Rough figures, taken from calculations and perturbed at random

With approximate HSE06, we obtain for Mo on interstitial sites with charge +1 in germanium (unpaired electrons: 1) (remark: The search reached its limit of time before it had tried every likely hop, so a lower path is likelier than usual; The program warned of excitonic_instability at the lowest form or on the highest hop, so an electronic state may not be the lowest; If the spin changes on the way, to 3 unpaired electrons, the barrier in r2SCAN could be as low as 0.68 eV; If the spin changes on the way, to 5 unpaired electrons, the barrier in r2SCAN in the smaller cell could be as low as 0.83 eV) a kinetic barrier to long-range diffusion (in all three dimensions) of 1.3 eV. With approximate HSE06, we obtain for the N_O-V_Zn pair in crystalline InGaZnO4, with Ga and Zn ordered in rows (remark: N_O–v_Zn(+3) can rearrange into a lower defect; the host may rearrange around N_O–v_Zn(+3); N_O–v_Zn can rearrange into a lower defect; N_O(+4) may not be converged) an energy released by the reaction N_O(+4) + v_Zn(-1) → N_O–v_Zn(+3) of 5.13 eV. With approximate r2SCAN, we obtain for the Sc_Al-V_Al pair in the -3 charge state in Al2O3 (C2/m) (θ-phase) an energy barrier for diffusion (excluding formation) (along [0 1 0]) of 2.24 eV. Calculations on a vacant C site as a nearest neighbour of the Ge_C substitutional defect in C (Fd-3m) with approximate HSE06 yield a -1/-2 charge-state transition energy above the VBM of 3.07 eV. Calculations on the Zn interstitial with charge 0 in WS2 (P63/mmc) (bulk 2H) with approximate r2SCAN yield a migration barrier (within the (0 0 1) plane) of 1.34 eV. Calculations on a nearest-neighbor pair of P replacing a Se atom and an O_Se substitution in 2H-WSe2 with approximate HSE06 yield a pair binding energy for a Fermi level at mid-gap of -0.21 eV. With approximate HSE06, we obtain for the Nb_Hf-Y_Hf pair in monoclinic HfO2 a ε(-1/-2) − E_V of 4.68 eV. With approximate HSE06, we obtain for a vacant Mg site paired with a H_i interstitial in B1 MgO a E_C − ε(0/-1) of 5.95 eV.